Properties predicted by machine learning for materials that may not exist (not first-principles results)

We ran ML-r2SCAN with HSE06 band edges on Pd3B on O-terminated diamond(001) (remark: this method failed a lab check) and found that its hole barrier is 2.23 eV.
When C₁₀H₆Cl₄AlNSe₂ (P1̄) is calculated with ML-r2SCAN+rVV10, the estimated least direct gap is 1.74 eV.
When In0.625Al0.375P/In0.5Ga0.5As0.1875P0.8125 on GaAs(001) is calculated with ML-HSE06 + spin-orbit coupling, the estimated first layer's gap is 2.19 eV.
When SrCeO3 (P3m1) is calculated with ML-r2SCAN shifted to the HSE06 gap, the onset of direct absorption at 10 per μm is 4.44 eV.
When CaMg2Cu (Cmcm) is calculated with ML-DFT-r2SCAN, the log moment slope with log volume is 0.01.
We ran ML-DFT-r2SCAN on In₆Ta₅Sc₉C₁₀ (P3̄m1) and found that its permittivity at 633 nm (ε1) is 0.6.
When Ba₃LaO₇P (P2₁) is calculated with ML-DFT-r2SCAN, the largest longitudinal d is 6.1 pC/N.
We ran ML-r2SCAN+rVV10 on TiGeTe4 (Imma) and found that its resistivity times mean free path along worst axis is 103 ×10⁻¹⁶ Ω m².
When C₁₄H₁₂FeN₈S₂ (C2/c) is calculated with ML-r2SCAN+rVV10, the distance to the next conduction band of its spin is 0.02 eV.
We ran ML-DFT-r2SCAN on Ga₁₆Co₄₇V (Fmm2) and found that its interband ε2 (5 eV) is 6.84.
We ran ML-r2SCAN+rVV10 on Al₂InAs₃ (I4̄2d) (calculated at 300 K) and found that its median lifetime (heat carriers) is 114 ps.
We ran ML-DFT-r2SCAN on Sr2CuAl7 (P-4m2) and found that its width of hyperbolic range is 0.009 eV.